To the reader: each result here is what a machine-learned model estimates the named functional would give, not a calculation or measurement. Some random noise has been added.

[ML-r2SCAN] The interfacial dopant segregation energy for one P atom in place of a host Si atom at the plane of contact between TiSe and Si(001) (remark: an idealized interface) is -2.00 eV.
For La on Ge(110) with the Sc interstitial at the interface (remark: an idealized interface), the bulk-to-interface transfer energy (dopant energy at the best interface site minus that in the semiconductor) expected from ML-r2SCAN is about -3.0 eV.
In the case of the Zn_Si substitutional defect in the interfacial region of NbPtSi (relaxed from COD 1522281)/Si(001) (remark: an idealized interface), the interfacial segregation energy (energy at the preferred interface site, taking the semiconductor interior as zero) from ML-r2SCAN is -1.7 eV.
ML-r2SCAN puts the segregation energy (energy change on moving the dopant from inside the semiconductor to its most stable interface site) for one Co atom in an interstitial position at the junction of Pt2Si (ThH2 type) and Si(110) (remark: an idealized interface) at -1.0 eV.
For the Mn_i defect at the Si(111) face beneath a layer of La (remark: an idealized interface), the interface segregation energy expected from ML-r2SCAN is -2.3 eV.
The ML-r2SCAN functional places the interfacial segregation energy for interstitial Pt sitting between the HfGa2 (relaxed from COD 1522868) film and the Ge(001) surface (remark: an idealized interface) at -3.2 eV.
For a substitutional Se atom at an interface site in the Pd3B (relaxed from COD 1511295)/Si(001) stack (remark: an idealized interface), the interfacial dopant segregation energy at the ML-r2SCAN level of theory is about -2.04 eV.
For a system consisting of B substituting for Ge at the junction of amorphous Lu0.8Nb0.2O1.7 and Ge(001) (remark: an idealized interface; a learned potential made the glass), the ML-r2SCAN segregation energy per atom (most stable interface position minus a position inside the semiconductor) is -1.59 eV.
For the interfacial segregation energy (energy at the preferred interface site, taking the semiconductor interior as zero) for the C-on-Si substitution at the interface of RhSi on SiGe(001) (remark: an idealized interface), the ML-r2SCAN value is -1.1 eV.
